Task: estimate the ML-r2SCAN shifted to the HSE06 gap result for BaSbNbO$_6$ (P$\bar{3}$1c).
Answer: predicted absorption onset relative to the band gap 0.602 eV

Task: estimate the ML-r2SCAN shifted to the HSE06 gap result for hexagonal barium platinate (#186).
Answer: predicted absorption onset relative to the band gap 0.341 eV

Task: estimate the ML-r2SCAN shifted to the HSE06 gap result for Mg$_5$SnN$_4$F$_2$ (Amm2).
Answer: predicted absorption onset relative to the band gap 0.102 eV

Q: What does ML-r2SCAN+rVV10 shifted to the HSE06 gap give for CaAlSbP3 (P1)?
A: The predicted absorption onset relative to the band gap is 0.373 eV.

Task: estimate the ML-r2SCAN+rVV10 shifted to the HSE06 gap result for Cs$_2$Np$_2$VSe$_6$ (C2/m).
Answer: predicted absorption onset relative to the band gap 0.093 eV

Q: What does ML-r2SCAN shifted to the HSE06 gap with spin–orbit coupling give for Zn9In5P3Se3S9 (R3m)?
A: The predicted absorption onset relative to the band gap is 0.212 eV.

Task: estimate the ML-r2SCAN+U shifted to the HSE06 gap result for InWO$_4$ (P2/c).
Answer: predicted absorption onset relative to the band gap 0.211 eV

Task: estimate the ML-r2SCAN+rVV10 shifted to the HSE06 gap result for Pb$_{12}$H$_{17}$N$_3$O$_3$ (P$\bar{1}$).
Answer: predicted absorption onset relative to the band gap 0.261 eV